| Compound | Space group | Theory | Direct absorption edge (α = 10 μm⁻¹) [eV] |
|---|---|---|---|
| HgCoF<sub>6</sub> | C2/m | ML-r²SCAN+U shifted to the HSE06 gap | 3.69 |
| Ag<sub>2</sub>TaSbO<sub>6</sub> | R-3 | ML-r²SCAN+rVV10 shifted to the HSE06 gap | 4.72 |
| KTiAgH<sub>3</sub>F<sub>3</sub> | P-4 | ML-r²SCAN shifted to the HSE06 gap | 4.05 |
| Ta<sub>2</sub>Fe<sub>2</sub>GaSb | I-42d | ML-r²SCAN shifted to the HSE06 gap | 2.02 |
| Ca<sub>2</sub>GaF<sub>7</sub> | P2<sub>1</sub>/c | ML-r²SCAN shifted to the HSE06 gap | 9.55 |
| Rb<sub>2</sub>CaAs<sub>2</sub>O<sub>7</sub> | P2<sub>1</sub>/c | ML-r²SCAN shifted to the HSE06 gap | 6.84 |
| Ra3Y2MoO9 | P-1 | ML-r²SCAN shifted to the HSE06 gap | 3.90 |
| C<sub>28</sub>H<sub>34</sub>N<sub>4</sub>O<sub>4</sub> | P2<sub>1</sub> | ML-r²SCAN+rVV10 shifted to the HSE06 gap | 4.02 |
| CsZnScCl6 | P312 | ML-r²SCAN+rVV10 shifted to the HSE06 gap | 5.71 |
| K4Li2Mo3Cl6F12 | P2/m | ML-r²SCAN+U shifted to the HSE06 gap | 4.38 |
| Ta3O7Cl | Pnma | ML-r²SCAN shifted to the HSE06 gap | 4.70 |
| Na<sub>2</sub>MoOCl<sub>5</sub> | Pnma | ML-r²SCAN+U+rVV10 shifted to the HSE06 gap | 3.57 |
| SrTm<sub>2</sub>NiO<sub>5</sub> | P-1 | ML-r²SCAN+U shifted to the HSE06 gap | 5.39 |
| Ag<sub>3</sub>InS<sub>3</sub> | P2<sub>1</sub>/c | ML-r²SCAN shifted to the HSE06 gap | 2.65 |
| Al<sub>2</sub>InGa<sub>3</sub>Te<sub>2</sub>Se<sub>6</sub> | P-1 | ML-r²SCAN shifted to the HSE06 gap | 2.96 |
| RaYF<sub>5</sub> | C2/c | ML-r²SCAN shifted to the HSE06 gap | 9.97 |